Estimated by a model fitted to DFT

{"formula": "α-aluminium oxide", "case": "C-Cu pair (C_i–Cu_i)", "xc": "ML-predicted HSE06", "Eb ((C_i–Cu_i)^{0} formed from C_i^{-} + Cu_i^{+}, positive if bound) [eV]": 1.6}
{"formula": "zircon-type hafnium(IV) silicate", "case": "Mo-C pair (Mo_Hf–C_i)", "xc": "estimated HSE06", "Eb ((Mo_Hf–C_i)^{2-} formed from Mo_Hf^{0} + C_i^{2-}, positive if bound) [eV]": 1.56}
{"formula": "monoclinic zirconium oxide", "case": "N-Mn pair (N_O–Mn_i)", "xc": "ML-estimated HSE06", "Eb ((N_O–Mn_i)^{0} formed from N_O^{-} + Mn_i^{+}, positive if bound) [eV]": 0.75}
{"formula": "zinc-blende SiGe", "sg": "F-43m", "case": "B on Ge's site next to P on Ge's site, an ordered alloy", "xc": "ML-HSE06", "Eb (EF = Ev + Eg/2, positive if bound) [eV]": 0.2}